amorphous SiO2–HfO2 dielectric stack incorporating a layer of Nd–Pm–O with cation fractions of 75% Nd and 25% Pm by ML-DFT (r2SCAN) (remark: a learned potential made the glass; this method failed a lab check; the HfO2 is largely crystalline) => V_th shift -0.575 V
amorphous SiO2–HfO2 dielectric stack incorporating a layer of Pr–In–O with cation fractions of 75% Pr and 25% In by ML-DFT (r2SCAN) (remark: a learned potential made the glass; this method failed a lab check; the HfO2 is largely crystalline) => V_th shift -0.521 V
amorphous SiO2–HfO2 dielectric stack incorporating a layer of Be–Mo–O with cation fractions of 75% Be and 25% Mo by ML-DFT (r2SCAN) (remark: a learned potential made the glass; this method failed a lab check; the HfO2 is largely crystalline) => V_th shift 0.077 V
amorphous SiO2–HfO2 dielectric stack incorporating a layer of Dy–Pa–O with cation fractions of 50% Dy and 50% Pa by ML-DFT (r2SCAN) (remark: a learned potential made the glass; this method failed a lab check; the HfO2 is largely crystalline) => V_th shift -0.183 V